Surrogate-model predictions

| formula | theory | remark | work of separation per unit area [J m-2] |
|---|---|---|---|
| P42/mnm ZnF2(100) on Pnma SrIn2O4(001) | surrogate r2SCAN+rVV10 | - | 1.9 |
| Ru(10$\bar{1}$0) (P6$_{3}$/mmc)/YCu$_{5}$(10$\bar{1}$0) (P6/mmm) interface | surrogate r2SCAN+rVV10 | - | 3.81 |
| KBr(100) (Fm$\bar{3}$m)/SrIn$_{2}$O$_{4}$(001) (Pnma) interface | surrogate r2SCAN+rVV10 | - | 0.59 |
| ZrO$_{2}$(100) (P4$_{2}$/nmc)/ScNbO$_{4}$(110) (P2/c) interface | surrogate r2SCAN+rVV10 | - | 3.17 |
| P21/m MoTe2(001) on Pnnm RuSb2(110) | surrogate r2SCAN+rVV10 | this method failed a lab check: work of separation | 0.38 |
| P4/nmm LaCuOSe(100) on Pm-3m ScF3(110) | surrogate r2SCAN+rVV10 | - | 0.75 |
| Nb$_{3}$Ge(111) (Pm$\bar{3}$n)/Ta(111) (Im$\bar{3}$m) interface | surrogate r2SCAN+rVV10 | - | 4.4 |
| I4/mcm Ta2Ni(211) on Pm-3m Ni3Si(110) | surrogate r2SCAN+rVV10 | - | 5.29 |
| TaNi$_{2}$(112) (I4/mmm)/KI(100) (Fm$\bar{3}$m) interface | surrogate r2SCAN+rVV10 | this method failed a lab check: work of separation | 0.55 |
| Co$_{2}$AlSi$_{2}$(0001) (P$\bar{3}$m1)/Bi$_{12}$SiO$_{20}$(110) (I23) interface | surrogate r2SCAN+rVV10 | this method failed a lab check: work of separation | 0.99 |
| P4/mmm MnPd(110) on P42/mnm ZnF2(100) | surrogate r2SCAN+rVV10 | this method failed a lab check: work of separation | 1.13 |
| P63/mmc Zr(10-10) on Cmc21 Si2N2O(110) | surrogate r2SCAN+rVV10 | this method failed a lab check: work of separation | 3.14 |
| Nb(110) (Im$\bar{3}$m)/TmNiSb(100) (F$\bar{4}$3m) interface | surrogate r2SCAN+rVV10 | this method failed a lab check: work of separation | 2.86 |
| Sc$_{3}$InN(111) (Pm$\bar{3}$m)/RbCl(100) (Fm$\bar{3}$m) interface | surrogate r2SCAN+rVV10 | this method failed a lab check: work of separation | 0.72 |
| P6/mmm AlB2(10-11) on P-43n Ag3PO4(110) | surrogate r2SCAN+rVV10 | this method failed a lab check: work of separation | 2.13 |
| MgF$_{2}$(101) (P4$_{2}$/mnm)/SrMg$_{2}$Sb$_{2}$(0001) (P$\bar{3}$m1) interface | surrogate r2SCAN+rVV10 | - | 0.61 |